# Learned estimates of DFT results for known or invented materials

crystal	space group	case	theory	remark	result
Si(110) [Fd-3m] covered by TiSe2(0001) [P-3m1]	-	-	ML-r2SCAN+rVV10	this method failed a lab check	work of separation 0.80 J/m²
rhombohedral IInSi	#166	-	ML-r2SCAN meta-GGA	-	shear modulus 11.6 GPa
monoclinic Ca5MnO6	#12	-	ML-r2SCANh	without LO-TO splitting	top optical phonon 497 cm-1
amorphous PbO-TiO2 (43 mol% TiO2, balance PbO)	-	-	ML-r2SCAN+rVV10	a learned potential made the glass	Young's modulus 46.1 GPa
MnF3	Pbam	-	ML-r2SCAN+U	without LO-TO splitting	top optical phonon 603 cm-1
monoclinic AgAsO5V	#14	-	ML-r2SCAN+U	without LO-TO splitting	top optical phonon 928 cm-1
orthorhombic Ni3Sr	#25	-	ML-r2SCAN meta-GGA	-	plasma frequency 3.28 eV
BaZrO3(100) [Pm-3m] covered by RbI(100) [Fm-3m]	-	-	ML-r2SCAN+rVV10	this method failed a lab check	work of separation 0.46 J/m²
monoclinic Cd3I8Na	#12	-	ML-HSE06 hybrid DFT	-	predicted band gap 1.68 eV
monoclinic Ge2Pt3S12Si	#10	-	ML-r2SCAN and r2SCAN+rVV10	-	static permittivity 11.5
orthorhombic Li2MnSe4Si (010) surface	#31	from the bulk band edges	ML-r2SCAN meta-GGA	-	ionization energy 5.75 eV
MnFe3Si2W	R3m	-	ML-r2SCAN meta-GGA	-	plasma frequency 2.13 eV